Neural-network predictions for materials that may not exist:

According to an ML model of a dielectric-dependent hybrid + SOC, the interface of sodium niobate with YIn0.75Lu0.25O3 (substrate: Ba0.5Pb0.5Zr0.5Ti0.5O3(001)) (remark: this method failed a lab check) has a valence-band offset (NaNbO3 minus YIn0.75Lu0.25O3) of 0.1 eV.

According to ML-r2SCAN with HSE06's shift, a-GeSbSe (atomic ratio Ge:Sb:Se = 14:32:54) (remark: a learned potential made the glass; this method failed a lab check) has a predicted optical band gap Eg from the Tauc plot of 1.1 eV.

According to ML-r²SCAN, TcRe3Cs4O16 (I41/amd) (at 300 K) has an isotopically pure κph of 0.5 W/m·K.

At the ML-r2SCAN+rVV10 level, amorphous Hf78Mg20Y2 oxide (remark: a learned potential made the glass) shows a gravimetric density of 8.6 g/cc.